compound	symmetry	system	theory	remark	result
Si₂₃H₁₅TaO	P1̄, triclinic	-	ML-r2SCAN+rVV10	-	hole mass 1.52 m_e
Eu2MoO6	I41/acd	(101) surface, from the bulk band edges	ML-r2SCAN meta-GGA	-	ionization potential 5.99 eV
Ca3MgTe4	Cmmm	temperature: 300	ML-r2SCAN meta-GGA	-	mean lattice thermal conductivity with one isotope of each element at 300 K by the Boltzmann equation in r2SCAN 3.5 W/(m K)
Tl₂Cl(0001) surface	P3̄m1, trigonal	-	ML-r2SCAN meta-GGA	-	work function 3.99 eV
Fr2PbO3	Fd-3m	-	ML-r2SCAN+U	-	electron effective mass 0.35 m_e
Zr₄Ca₃NaN₈	Cmmm, orthorhombic	neutral N-site vacancy, N-rich	ML-r2SCAN meta-GGA	-	formation energy -0.39 eV
TaNa₅O₅	C2/c, monoclinic	-	ML-r2SCAN meta-GGA	-	static dielectric constant 7.2
monolayer MoSSe (S side down) on Rh(111)	-	-	ML-r2SCAN+rVV10 with HSE06 band edges	this method failed a lab check	electron barrier 0.74 eV
Rb2HgCl4	P21	-	ML-HSE06 hybrid DFT	-	estimated band gap 3.98 eV
a-Ga₀.₁₂Ge₀.₃₄Sb₀.₀₉Se₀.₃₇S₀.₀₈	-	-	ML-HSE06 hybrid DFT	a learned potential made the glass	estimated gap without tail states 1.79 eV
Fe3Ni3Sb2	I4/m	(100) surface	ML-RPBE	-	adsorption energy of C by RPBE 2.40 eV
Cu₆Zr₆RbTe₁₁	Pnma, orthorhombic	-	ML-r2SCAN meta-GGA	-	bulk modulus 42.7 GPa
Bi₃Y₄Te(011̄1) surface	R3̄m, rhombohedral	-	ML-r2SCAN meta-GGA	-	surface energy 0.56 J/m2
Ga(010) on IrSi(010) (MnP structure)	-	-	ML-r2SCAN+rVV10	this method failed a lab check	work of separation 2.72 J/m²
beta-H₂BaO₂	-	-	ML-r2SCAN meta-GGA	-	shear modulus 21.3 GPa
a-La₀.₄Y₀.₂₇Mg₀.₁₈Sc₀.₁₅O₁.₄₁	-	-	an ML model of a learned potential	-	density 5.05 g/cm³
Ce₃Si₂	P4/mbm, tetragonal	-	ML-r2SCAN meta-GGA	-	formation energy -0.62 eV/atom
film of Ca(100) on FeGa₃(001)	-	-	ML-r2SCAN+rVV10 with HSE06 band edges	this method failed a lab check	electron barrier 0.46 eV
Ba₂SiS₄ (barium orthothiosilicate)	P2₁/m, monoclinic	Si-site Al	ML-r2SCAN+rVV10 with HSE06 band edges	further charges may be stable	transition level above valence band (+1/0) 0.70 eV
AlGaCuSr	C2/m, monoclinic	-	ML-r2SCAN meta-GGA	-	plasma frequency 4.42 eV
Si/In₀.₅Al₀.₃₁₂₅Ga₀.₁₈₇₅P interface, strained to GaAs (001)	-	-	ML-HSE06+SOC	this method failed a lab check	hole barrier from the first layer into the second 0.46 eV
IrSn₂O₆	P2₁/c, monoclinic	-	ML-r2SCAN+rVV10	-	formation energy -1.55 eV/atom
Pr₂O₂Se(011̄1) on Cu₂ZnSnSe₄(100)	-	-	ML-r2SCAN+rVV10	this method failed a lab check	work of separation 0.38 J/m²
ML α-In₂Se₃ (octahedral In down)/Ru(101̄0) interface	-	-	ML-r2SCAN+rVV10	-	unrelaxed work of separation 3.99 J/m²
a-ZrHfOxNy (Zr:Hf = 67:33, O:N = 59:41)	-	-	ML-r2SCAN+rVV10	a learned potential made the glass	density 7.04 g/cm³
amorphous Y₀.₉Si₀.₁O₁.₅₅–ML MoSe₂ interface	-	-	ML-r2SCAN with hybrid band edges	a learned potential made the glass; this method failed a lab check	electron barrier 3.06 eV
SrSb₂B₄O₁₂	C2/c, monoclinic	-	ML-r2SCAN meta-GGA	-	static dielectric constant 8.3
Ta2Zn21C6	Fm-3m	-	ML-DFT (PBEsol)	-	shear modulus 61 GPa
ZrCuGa2	P4/mmm	(103) surface	an ML model of the study of adsorption in HSE06 (starting from r2SCAN's structures)	-	adsorption energy of S by HSE06 -2.31 eV
a-ZrLaOxNy (Zr:La = 55:45, O:N = 59:41)	-	-	ML-r2SCAN+rVV10	a learned potential made the glass	density 5.81 g/cm³
TaK₂CsPo₄	I4̄2m, tetragonal	-	ML-HSE06 hybrid DFT	-	estimated band gap 1.63 eV
ZnRuNa₂Br₄(102) surface	I4̄2m, tetragonal	-	ML-r2SCAN meta-GGA	-	ionization potential 4.67 eV